Task: estimate the ML-r2SCAN result for In<sub>4</sub>Ni<sub>5</sub>Nd<sub>2</sub> in C2/m.
Answer: ω<sub>p</sub> 3.25 eV

Q: What does ML-r2SCAN give for Sc3Ir2Zn9 in Immm?
A: The ω<sub>p</sub> is 3.64 eV.

Q: What does ML-r2SCAN give for ordered Ca<sub>2</sub>Mg<sub>0.5</sub>Zn<sub>0.5</sub>Al in Fdd2?
A: The ω<sub>p</sub> is 3.08 eV.

Q: What does ML-r2SCAN give for In<sub>3</sub>Ca<sub>5</sub> in P-62m?
A: The ω<sub>p</sub> is 2.56 eV.

Task: estimate the ML-r2SCAN+rVV10 result for YRaSb in Cm.
Answer: ω<sub>p</sub> 1.22 eV

Task: estimate the ML-r2SCAN+rVV10 result for V<sub>3</sub>Te<sub>2</sub>Pt<sub>4</sub> in P3m1.
Answer: ω<sub>p</sub> 2.53 eV

Q: What does ML-r2SCAN give for Sc8Be3Co7W6C9 in P-4?
A: The ω<sub>p</sub> is 1.47 eV.

Q: What does ML-r2SCAN give for Ag<sub>2</sub>Ni<sub>4</sub>Cu<sub>6</sub>LaSr<sub>8</sub> in R3m?
A: The ω<sub>p</sub> is 2.71 eV.

Task: estimate the ML-r2SCAN result for InAlTm in P-62m.
Answer: ω<sub>p</sub> 3.30 eV

Task: estimate the ML-r2SCAN result for Mn<sub>7</sub>Mg<sub>4</sub>As<sub>6</sub> in Im-3m.
Answer: ω<sub>p</sub> 2.01 eV

Q: What does ML-r2SCAN+rVV10 give for Ni<sub>2</sub>GeTe<sub>5</sub> in Imm2?
A: The ω<sub>p</sub> is 3.15 eV.

Task: estimate the ML-r2SCAN result for Ti<sub>10</sub>C<sub>9</sub> in Cmce.
Answer: ω<sub>p</sub> 2.72 eV

Task: estimate the ML-r2SCAN result for Fe<sub>2</sub>Zn<sub>2</sub>Sc<sub>9</sub>Y<sub>9</sub> in I4/mmm.
Answer: ω<sub>p</sub> 1.65 eV

Q: What does ML-r2SCAN give for Ni<sub>3</sub>Mo<sub>2</sub>Zr<sub>4</sub>C<sub>3</sub> in C2/c?
A: The ω<sub>p</sub> is 2.13 eV.

Task: estimate the ML-r2SCAN result for Mn<sub>2</sub>HoB<sub>2</sub>C in I4/mmm.
Answer: ω<sub>p</sub> 2.73 eV

Q: What does ML-r2SCAN give for La<sub>2</sub>CaSi<sub>6</sub> in P6/mmm?
A: The ω<sub>p</sub> is 5.36 eV.

Task: estimate the ML-r2SCAN result for TiSeMo<sub>4</sub> in Cmmm.
Answer: ω<sub>p</sub> 4.69 eV

Q: What does ML-r2SCAN give for In<sub>4</sub>Rh<sub>5</sub>Ti in P4/mmm?
A: The ω<sub>p</sub> is 3.66 eV.

Q: What does ML-r2SCAN give for Be<sub>4</sub>ScY<sub>5</sub> in P4/mmm?
A: The ω<sub>p</sub> is 2.87 eV.

Task: estimate the ML-r2SCAN+rVV10 result for Pd<sub>2</sub>RhTh in Cmcm.
Answer: ω<sub>p</sub> 3.86 eV

Q: What does ML-r2SCAN give for HfNb<sub>2</sub>Si<sub>2</sub>Rh<sub>2</sub> in F-43m?
A: The ω<sub>p</sub> is 1.72 eV.

Q: What does ML-r2SCAN give for CuIr<sub>2</sub>Ti<sub>3</sub> in Cmmm?
A: The ω<sub>p</sub> is 3.76 eV.

Task: estimate the ML-r2SCAN result for SrZn2Sb2 in I4/mmm.
Answer: ω<sub>p</sub> 2.69 eV

Task: estimate the ML-r2SCAN result for Pd<sub>4</sub>MnZn<sub>2</sub>Si<sub>3</sub> in P-4m2.
Answer: ω<sub>p</sub> 3.91 eV